Machine-learning estimates, not calculations

ML-estimated HSE predicts that Fe on Al's site next to La on Al's site in wurtzite AlN (P63mc) has a binding energy Eb (positive = bound) for n-type limit, EF = Ec of 0.22 eV.
estimated HSE gives a magnesium–fluorine defect pair (Mg_Si–F_i) in 4H-carborundum a binding energy Eb (positive = bound) for EF = Ev + Eg/2 of 0.91 eV.
estimated r²SCAN predicts that magnesium interstitial migration in gallium(III) arsenide (#216) (zinc-blende, net charge 0) has a migration barrier of 1.2 eV.
ML-HSE predicts that Na on In's site next to Sc on In's site in bixbyite In2O3 (Ia-3) has a binding energy Eb (positive = bound) for n-type limit, EF = Ec of 0.08 eV.